Estimates, from a fitted model

compound | ML-estimated elastic stiffness constant C12 [GPa]
SO | 6.0
rhombohedral Nd3Mn2Sb3O14 (#166) | 110
Ti0.4W0.6 | 170
Cs6Tl2Ag3Bi3Cl20 | 21
NbGa2 | 90
Rb2AgBiCl6 | 21
Ti0.27Mn2.73 | 47
Pb3Sn | 41
Zn0.92Mn2.08O4 | 90
Mn3MgNb2S9 | 44
Ca2.98Mg0.02Fe1.96Al0.04Si3O12 | 90
Zn0.74Cu0.18Mg0.076Mn0.004Ga1.99O4 | 150
Ba10Al3BrF28 | 38
MnAlAg2 | 80
HAl | 29
Mg0.75Ta0.25 | 46
CeLi4.3Al7.7 | 27
CaZn3O4 | 90
Sr(HO)2 | 29
FeBrO3 | 41
ZrMg | 41
SrH6Mo | 24
Ni0.98Cu0.04O2 | 100
Mn3Ga2(SiO4)3 | 110